# Predictions of a model fitted to DFT for materials that may not exist

[ML-r2SCAN+rVV10 shifted to the HSE06 gap] Se₄K₁₆I₄N₂O₂Ba (No. 14): birefringence at a wavelength of 589 nm = 0.046